Machine-learning estimates for materials that may not exist (not first-principles results)

Cmce Bi2TeO6(010) on P21/c TaON(100) | ML-r²SCAN+rVV10 with HSE06 band edges | valence band offset ΔEv (positive if lower in TaON): -0.73 eV
SnSe (010) [Cmcm]/rhombohedral Al₂O₃ (112̄3) heterojunction | ML-r²SCAN+rVV10 with HSE06 band edges | valence band offset ΔEv (positive if lower in Al₂O₃): 3.19 eV
tetragonal SnO₂ (100)/monoclinic LaTaO₄ (100) heterojunction, lattice match 2 | ML-r²SCAN+rVV10 with HSE06 band edges | valence band offset ΔEv (positive if lower in LaTaO₄): -0.35 eV
Fm-3m KF(100) on P-3m1 Ge2As2Te5(0001) | ML-r²SCAN+rVV10 with HSE06 band edges | valence band offset ΔEv (positive if lower in Ge₂As₂Te₅): -3.26 eV
TiSi2-type RuAl₂ (001)/α-Nd₂S₃ (100) heterojunction | ML-r²SCAN+rVV10 with HSE06 band edges (remark: 4f levels left out) | valence band offset ΔEv (positive if lower in Nd₂S₃): 1.76 eV
orthorhombic YF₃ (101)/cubic C (100) heterojunction | ML-r²SCAN+rVV10 with HSE06 band edges | valence band offset ΔEv (positive if lower in C): -4.62 eV
half-Heusler LiZnP (110)/tetragonal TeO₂ (101) heterojunction | ML-r²SCAN+rVV10 with HSE06 band edges | valence band offset ΔEv (positive if lower in TeO₂): 2.63 eV
rhombohedral B₆P (0001)/zircon-type CaCrO₄ (110) heterojunction | ML-r²SCAN+rVV10 with HSE06 band edges | valence band offset ΔEv (positive if lower in CaCrO₄): 1.76 eV